Machine-learning estimates, not calculations

Ag2BaGeS4 (100) with a Zr (10-10) overlayer by surrogate r2SCAN+rVV10 (remark: this method failed a lab check: work of separation) → work of separation W_sep 2.42 J m-2
Nb5Se4 (100) with a Nb3Se4 (10-10) overlayer by surrogate r2SCAN+rVV10 → work of separation W_sep 1.5 J m-2
HfRu (110) with a Pd3S (110) overlayer by surrogate r2SCAN+rVV10 → work of separation W_sep 3.73 J m-2
Sr2TiO4 (001) with a SrCN2 (01-12) overlayer by surrogate r2SCAN+rVV10 → work of separation W_sep 0.59 J m-2
Pmmn Cu3Al(021) on P4/nmm SrHCl(001) by surrogate r2SCAN+rVV10 (remark: this method failed a lab check: work of separation) → work of separation W_sep 0.43 J m-2
Hf(0001) on CdF2(110) (fluorite structure) by surrogate r2SCAN+rVV10 (remark: this method failed a lab check: a work of adhesion's change between two substrates) → work of separation W_sep 3.13 J m-2
fcc Co (111) with an YGa2 (0001) overlayer by surrogate r2SCAN+rVV10 → work of separation W_sep 3.18 J m-2
Si2CN4 (100) with a V3Ge (100) overlayer by surrogate r2SCAN+rVV10 (remark: this method failed a lab check: work of separation) → work of separation W_sep 2.24 J m-2